Estimates, from a fitted model

# ML-estimated atomic volume [Å³]
Ag7Rb6Se13 (silver rubidium selenide) | 29
intermetallic DyYHg | 27
Cu2TeGeBiO10 | 12.4
B6In5S3 | 16.2
CaCe2Si2Rh4 | 19.2
Pr2PdO4 (praseodymium palladium oxide) | 14.4
intermetallic BePt | 11.3
Rb4SnSb5.85P0.15 | 41
Ag3NaC4N2O4 | 14.2
Mg2Al | 21
TiSrB2O6 | 11.1
Al2Na3H7C5NO12 | 11.1
PTeO5 (No. 62) | 13.2
Co3ScNd3CeSb4 | 23
AlAg3F6 (aluminum silver fluoride) | 13.1
NiFeO (nickel iron oxide) | 10.7